compound & space group & system & functional & result \\
\hline
Ba₂Cu₇As₆O₂₄ & P1̄ & - & ML-DFT-r2SCAN & effective hole mass 12.4 mₑ \\
cesium potassium gold phosphide (Cs₂K₃AuP₂) & F222 & - & ML-r2SCAN+rVV10 & effective hole mass 2.51 mₑ \\
W2Bi4Te3Se & Pm & carriers: holes & ML-HSE06 with spin-orbit coupling where it matters, averaged at 300 K, over all directions & average hole effective mass (HSE06) 0.44 mₑ \\
rubidium tin chloride (RbSnCl₃) & P2₁ & - & ML-r2SCAN+rVV10 & effective hole mass 1.05 mₑ \\
BiSnTe3 & P-31m & - & ML-HSE06 + spin-orbit coupling & effective hole mass 0.315 mₑ \\
CaMnCl4 & Pmc21 & - & ML-r2SCAN+U & effective hole mass 6.3 mₑ \\
Sn₂CsHBr₄F₈ & Pmm2 & - & ML-r2SCAN+rVV10 & effective hole mass 2.96 mₑ \\
C9H5ClN2OMo & P-1 & - & ML-r2SCAN+rVV10 & effective hole mass 11.0 mₑ \\
sodium zinc hydride (Na₂ZnH₄) & Pnma & - & ML-DFT-r2SCAN & effective hole mass 1.80 mₑ \\
Zn₃SbI₃ & Pm & - & ML-r2SCAN+rVV10 & effective hole mass 0.35 mₑ \\
HgPbI3 & P21/m & - & ML-r2SCAN+rVV10 & effective hole mass 1.22 mₑ \\
Na2ZnSiTeS6 & P3m1 & - & ML-DFT-r2SCAN & effective hole mass 1.21 mₑ \\